ML estimates

crystal  method  remark  elastic modulus [GPa]
amorphous As24Sb15Se61  ML-r²SCAN+rVV10  a learned potential made the glass  16.3
Fe54Co18Mo13B15 glass  ML-r2SCAN  a learned potential made the glass; the modulus is about 15% above a fully relaxed glass's  167
amorphous 74TeO2·15.6La2O3·10.4TiO2  ML-r²SCAN+rVV10  a learned potential made the glass  48.1
amorphous Si91N9 (at.%, 2.402 g/cm3)  ML-r²SCAN+rVV10  a learned potential made the glass  125
amorphous Sn78Ga15S7 oxide  ML-r²SCAN+rVV10  a learned potential made the glass  121
amorphous In54As10S36  ML-r²SCAN+rVV10  a learned potential made the glass  45.3
amorphous Si25Sb16Se59  ML-r²SCAN+rVV10  a learned potential made the glass  15.3
amorphous 39.3P2O5·31.6La2O3·17.1HfO2·12GeO2  ML-r²SCAN+rVV10  a learned potential made the glass  65